SbAuCa (I4/mmm) by ML-DFT (r2SCAN) → shear modulus of elasticity 26.2 GPa
Sn0.7Tb0.3O1.85/GaN gate stack by ML-r2SCAN with hybrid band edges (remark: a learned potential made the glass; this method failed a lab check; 4f levels left out) → conduction band lineup (Sn0.7Tb0.3O1.85 measured from GaN) -0.63 eV
GaN (0001)/YIr2 interface by ML-r2SCAN with HSE06 band edges (remark: this method failed a lab check) → n-type SBH 1.16 eV
CaSbF6 (R-3, rhombohedral) by ML-r2SCAN and HSE06 → static dielectric constant 6.08
Al5As3Se3 (Pmm2, orthorhombic), Se on the As site by ML-r2SCAN with HSE06 band edges (remark: further charges may be stable) → (0/-) charge transition level above the VBM 2.11 eV
TiMgLuH7 (P-3, trigonal), (10-10) face by ML-r2SCAN+rVV10 → workfunction 3.05 eV
In0.1875Al0.125Ga0.6875N/GaN on AlN(0001) by ML-HSE06 with spin–orbit coupling (remark: this method failed a lab check) → valence band lineup (In0.1875Al0.125Ga0.6875N measured from GaN) 0.18 eV
amorphous Ni44Sc30Si26 oxide by ML-DFT (r2SCAN) (remark: a learned potential made the glass) → formation energy E_f -2.85 eV/atom
Co2CuAl3 (P4/mmm) by ML-DFT (r2SCAN) → shear modulus of elasticity 103 GPa
Mo6Mg3K2O16 (Cm, monoclinic) by ML-DFT (r2SCAN) → predicted band gap Eg 1.08 eV
junction between K0.5Ag0.5NbO3 and PbHf0.25Ge0.75O3, pseudomorphic on NdGaO3(001) by an ML model of a dielectric-dependent hybrid with spin–orbit coupling (remark: this method failed a lab check) → conduction band lineup (PbHf0.25Ge0.75O3 measured from K0.5Ag0.5NbO3) 0.90 eV
ZnTi9Hf2C3 (P-4m2, tetragonal) by ML-DFT (r2SCAN) → bulk modulus K 145 GPa
SnHfO3 (R-3, rhombohedral), (0001) face by ML-r2SCAN+rVV10 → ionization energy 5.31 eV
amorphous Si20.6B10.7Sr9Mg2.6O33.1N23.9 by ML-r2SCAN+rVV10 (remark: a learned potential made the glass) → ΔEf -2.16 eV/atom
Ba2Sb2Te5 (P21/c, monoclinic), (101) face by ML-DFT (r2SCAN) → ionization energy 4.63 eV
SiS3 (P63mc, hexagonal) by ML-DFT (r2SCAN) → static dielectric constant 6.39
NiSnB2O6 (R-3, rhombohedral), (0001) face, from the bulk band edges by ML-r2SCAN+U → ionization energy 6.32 eV
C10H14Cl4 (P21, monoclinic) by ML-r2SCAN+rVV10 → mh 7.7 m_0
Sr2NiZn2 (Ccc2) by ML-DFT (r2SCAN) → shear modulus of elasticity 16.0 GPa
VBa2N3 (Cmce, orthorhombic), Mo incorporated on the vanadium sublattice by ML-r2SCAN with HSE06 band edges (remark: further charges may be stable) → (+/0) charge transition level above the VBM 2.29 eV
Ga2LiKRb4F12 (R-3m, rhombohedral) by ML-DFT (r2SCAN) → bulk modulus K 39.9 GPa
Cu10P6O24S (P-3, trigonal) by ML-DFT (r2SCAN) → static dielectric constant 9.9
Os2Ta2Sr3Ba3O20 (C2/m, monoclinic) by ML-DFT (r2SCAN) (remark: without LO-TO splitting) → highest phonon wavenumber at q = 0 (without LO–TO splitting) 875 1/cm
TlTcF5 (C2/c, monoclinic) by ML-hybrid DFT (HSE06) → optical dielectric constant 2.71
AuYF6 (P4/mmm, tetragonal) by ML-DFT (r2SCAN) → CBM effective mass 2.38 m_0
Gd2Li7Si14B7O45 (P-1, triclinic), migration of the Si vacancy, ion charge: 2, path: the easiest by ML-r2SCAN on a learned potential's paths → barrier height for migration 2.50 eV
ZnLi2SiSe4 (C2/m, monoclinic) by ML-DFT (r2SCAN) → Tr(κL)/3 of the isotopically pure material at 300 K (BTE, r2SCAN functional) 3.5 W/(m K)
CdSe (P3221) by ML-GW (G₀W₀@r2SCAN) → predicted band gap Eg 1.55 eV
junction between InAs and In0.8125Al0.1875P0.6875Sb0.3125, pseudomorphic on InP(110) by ML-HSE06 with spin–orbit coupling (remark: this method failed a lab check) → valence band lineup (InAs measured from In0.8125Al0.1875P0.6875Sb0.3125) 0.02 eV
TiAl4Be2SiN8 (P1, triclinic) by ML-r2SCANh → predicted band gap Eg 4.45 eV
AgLaBaTe3 (Pnma, orthorhombic), Te monovacancy, in the growth limit that most favours this defect by ML-r2SCAN with HSE06 band edges (remark: further charges may be stable) → energy of defect formation with the Fermi level at the gap centre 2.40 eV
CsNa3Sr2I4Br4 (P21/c) by ML-r2SCAN+rVV10 → CBM effective mass 0.38 m_0